A fitted model's guesses for known or invented materials (not first-principles results).

[ML-r2SCAN+SOC] AlZnAsTe in R3m: valence spin splitting = 0.0 meV
[ML-r2SCAN+SOC] Sc2MgSi3O10 in P21/m: valence spin splitting = 0.0 meV
[ML-r2SCAN+SOC] PN in I41md: valence spin splitting = 0.0 meV
[ML-r2SCAN+SOC] Mg2Sn2GeSbP4 in C2: valence spin splitting = 6.7 meV
[ML-r2SCAN+SOC] SnAl2O4 in Ama2: valence spin splitting = 0.2 meV
[ML-r2SCAN+SOC] Bi2Se3O12 in P21/c: valence spin splitting = 0.0 meV
[ML-r2SCAN+SOC] Sr2Ba2As2O in I4/mmm: valence spin splitting = 0.0 meV
[ML-r2SCAN+SOC] Tl3AlCl6 in Cmc21: valence spin splitting = 1.8 meV
[ML-r2SCAN+SOC] Si14H16N2O2 in P21: valence spin splitting = 0.0 meV
[ML-r2SCAN+SOC] Mg5ZnSb4 in I212121: valence spin splitting = 1.2 meV
[ML-r2SCAN+SOC] TlIn4I3F24 in P3m1: valence spin splitting = 0.1 meV
[ML-r2SCAN+SOC] C13H8F2S in C2/c: valence spin splitting = 0.0 meV
[ML-r2SCAN+SOC] K2PtO6H6 in P-3: valence spin splitting = 0.0 meV
[ML-r2SCAN+SOC] Ca2AuO3F in Pnma: valence spin splitting = 0.0 meV
[ML-r2SCAN+SOC] Al2CdSe4 in Fd-3m: valence spin splitting = 0.0 meV
[ML-r2SCAN+SOC] Li2Ba2O3 in C2/m: valence spin splitting = 0.0 meV
[ML-r2SCAN+SOC] EuPb3I8 in R-3m: valence spin splitting = 0.0 meV
[ML-r2SCAN+SOC] CsBr2 in C2: valence spin splitting = 4.1 meV
[ML-r2SCAN+SOC] AlGaP2S8 in P222: valence spin splitting = 0.0 meV
[ML-r2SCAN+SOC] Cs4SnO4 in Cmcm: valence spin splitting = 0.0 meV
[ML-r2SCAN+SOC] CaMnS2O8 in P-3: valence spin splitting = 0.0 meV
[ML-r2SCAN+SOC] Ca3Rb2P2Se2O13 in P31m: valence spin splitting = 0.0 meV
[ML-r2SCAN+SOC] SrGeS2 in C2/m: valence spin splitting = 0.0 meV
[ML-r2SCAN+SOC] C17H9Cl2FO3Zn in P-1: valence spin splitting = 0.0 meV
[ML-r2SCAN+SOC] VNaF6 in Fm-3m: valence spin splitting = 0.0 meV
[ML-r2SCAN+SOC] BeK2CsH5 in I4/mcm: valence spin splitting = 0.0 meV
[ML-r2SCAN+SOC] KCoSe2O6 in Pnma: valence spin splitting = 0.0 meV
[ML-r2SCAN+SOC] MgTl2I2F2 in C2/m: valence spin splitting = 0.0 meV
[ML-r2SCAN+SOC] BeRbSb in P63/mmc: valence spin splitting = 0.0 meV
[ML-r2SCAN+SOC] Li16Nb2ON8 in P21/c: valence spin splitting = 0.0 meV
[ML-r2SCAN+SOC] Ba2(HF2)(PF6)F2 in Pmm2: valence spin splitting = 0.1 meV
[ML-r2SCAN+SOC] Na2PSrS2 in C2/m: valence spin splitting = 0.0 meV